Approximate values from a learned model for possibly hypothetical materials (not first-principles results):

[ML-r2SCAN and HSE06] BaRhSbO₆ in P312, #149: ion-clamped dielectric constant = 4.70